Please note that all values here are machine-learned estimates of the indicated method's results, not actual calculations or measurements. Some random noise has been added.

ML-r²SCAN | the amorphous Al₂O₃/Si(100) heterointerface hosting Ga substituting for Si (remark: an idealized interface; a learned potential made the glass) | segregation energy (minimum dopant energy over interface sites minus its energy within the semiconductor) | -0.2 eV
Evaluating the segregation energy (negative when the best interface site is more stable than a site inside the semiconductor) for one Co atom in an interstitial position at the buried interface of Ca-covered Si(110) (remark: an idealized interface) with ML-r²SCAN gives -2.4 eV.
ML-r²SCAN bulk-to-interface segregation energy for one Ta atom in an interstitial position at the Si(110) face beneath a layer of Al (fcc) (remark: an idealized interface): -2.57 eV.
[ML-r²SCAN] The segregation energy (energy change on moving the dopant from inside the semiconductor to its most stable interface site) for an extra Cr atom between lattice sites at the interface of WSi₂ on SiGe(110) (remark: an idealized interface) is -1.24 eV.
Next is interstitial Zr at the interface between Rh₂Ge and Si(100) (remark: an idealized interface), where ML-r²SCAN puts the interface segregation energy (lowest-energy interface site minus semiconductor bulk site) at about -3.47 eV.
The ML-r²SCAN number for the segregation energy per dopant atom of one Cr atom in an interstitial position at the buried interface of ScRh-covered SiGe(110) (remark: an idealized interface) is -1.1 eV.
For an extra O atom between lattice sites at the interface that Si(111) forms with TiGe₂ (C54) (remark: an idealized interface), we find the ML-r²SCAN interface segregation energy to be -0.5 eV.
For an interface between K (bcc) and SiGe(110) containing the Li interstitial (remark: an idealized interface), we find the ML-r²SCAN segregation energy per dopant atom to be -1.34 eV.
Note on the TaPd₃/Ge(100) interface with Ga at a site normally held by Ge (remark: an idealized interface): best-site segregation energy with ML-r²SCAN is about -0.94 eV.
The ML-r²SCAN bulk-to-interface segregation energy for the Hf_i defect at the boundary between Si(110) and a film of ZrSi (FeB type) (remark: an idealized interface) is -2.14 eV.
